# Machine-learning estimates

With ML-r²SCAN, we obtain for MoTi5Ru4 in Amm2 a plasma frequency of 4.70 eV.

Calculations on amorphous Sn49Hf21Zr21As9 oxide with ML-r2SCAN+rVV10 (remark: a learned potential made the glass) yield a formation energy E_f of -2.53 eV atom⁻¹.